Learned estimates of DFT results for real and hypothetical materials.

Nb6SrO16 in Cm, oxygen vacancy (V(O)); ML-DD-RSH-CAM (remark: further charges may be stable); acceptor ionization energy (-1/0) 4.3 eV
HgAuSF in Cmme, S on F's site; ML-hybrid DFT (HSE06) (remark: further charges may be stable); acceptor ionization energy (-1/0) 0.4 eV
Al2GaAs3 in Cc, oxygen substituting for arsenic (O(As)); ML-r2SCAN with HSE06 band edges (remark: further charges may be stable); acceptor ionization energy (-1/0) 1.1 eV
CdCu8SiSe3S4 in P21/c, Cu vacancy; ML-hybrid DFT (HSE06) (remark: further charges may be stable); acceptor ionization energy (-1/0) 0.0 eV
Ga2ZnSiO6 in P4/nmm, gallium vacancy (V(Ga)); ML-hybrid DFT (HSE06) (remark: further charges may be stable); acceptor ionization energy (-1/0) 1.4 eV
dicalcium germanide in Pnma, aluminum substituting for germanium (Al(Ge)); ML-r2SCAN with HSE06 band edges (remark: further charges may be stable); acceptor ionization energy (-1/0) 0.3 eV
Al3LiRb2F12 in R-3m, lithium vacancy (V(Li)); ML-hybrid DFT (HSE06) (remark: further charges may be stable); acceptor ionization energy (-1/0) 1.6 eV
tellurium dioxide in C2/c, antimony substituting for tellurium (Sb(Te)); ML-r2SCAN+rVV10 with HSE06 band edges (remark: further charges may be stable); acceptor ionization energy (-1/0) 1.1 eV
Cs2SeF6 in P-3m1, Se vacancy; ML-hybrid DFT (HSE06) (remark: further charges may be stable); acceptor ionization energy (-1/0) 2.2 eV
Zn3TeSe2 in Imm2, zinc-on-selenium antisite (Zn(Se)); ML-r2SCAN with HSE06 band edges (remark: further charges may be stable); acceptor ionization energy (-1/0) 1.7 eV
LiCsTe in P4/nmm, cesium vacancy (V(Cs)); ML-r2SCAN+rVV10 with HSE06 band edges (remark: further charges may be stable); acceptor ionization energy (-1/0) 0.4 eV
Mg3TeSe2 in Cc, silicon substituting for selenium (Si(Se)); ML-r2SCAN+rVV10 with HSE06 band edges (remark: further charges may be stable); acceptor ionization energy (-1/0) 1.8 eV